Estimates for ideal, clean interfaces

When Ta(110) on SiO2(111) (α-cristobalite structure) is calculated with ML-estimated r2SCAN+rVV10 (remark: this method failed a lab check: a work of adhesion's change between two substrates), the W_sep is 1.41 J m⁻². When Cmcm NiB(010) on Fd-3m LuRh2(100) is calculated with ML-estimated r2SCAN+rVV10, the W_sep is 3.33 J m⁻². We ran ML-estimated r2SCAN+rVV10 on P6222 NbSi2(10-11) on Pnma ZrGe(001) and found that its W_sep is 2.68 J m⁻². When Pt(110) on a K₂MgH₄(001) substrate is calculated with ML-estimated r2SCAN+rVV10 (remark: this method failed a lab check: work of separation), the W_sep is 2.01 J m⁻². We ran ML-estimated r2SCAN+rVV10 on Ag₂O₃(110) on a BaF₂(111) substrate and found that its W_sep is 0.73 J m⁻². When Pnnm RuP2(010) on P4bm Ba2TiSi2O8(100) is calculated with ML-estimated r2SCAN+rVV10, the W_sep is 1.01 J m⁻². When Y(0001) deposited on molybdenum disilicide-structured WSi₂(001) is calculated with ML-estimated r2SCAN+rVV10 (remark: this method has passed no lab check, and failed one on pairs that react), the W_sep is 3.91 J m⁻². When F-43m AlAs(100) on Pm-3m ScF3(100) is calculated with ML-estimated r2SCAN+rVV10, the W_sep is 1.32 J m⁻². We ran ML-estimated r2SCAN+rVV10 on VB(010) on a Ba₃P₁₄(010) substrate (remark: this method failed a lab check: work of separation) and found that its W_sep is 2.12 J m⁻². When Fd-3m C(111) on P-6m2 GaSe(0001) is calculated with ML-estimated r2SCAN+rVV10, the W_sep is 0.96 J m⁻². We ran ML-estimated r2SCAN+rVV10 on CrO₂(100) on a MgGeAs₂(001) substrate (remark: this method failed a lab check: work of separation) and found that its W_sep is 1.28 J m⁻². We ran ML-estimated r2SCAN+rVV10 on Sn(110) on a ZrTe₃(10-1) substrate and found that its W_sep is 0.67 J m⁻².